Surrogate-model predictions

La on Hf's site next to Lu on Hf's site in HfO2 in Pca21 was studied in surrogate HSE06 (remark: shallow levels aren't counted), where its E(+/0) - E_VBM equals 0.65 eV.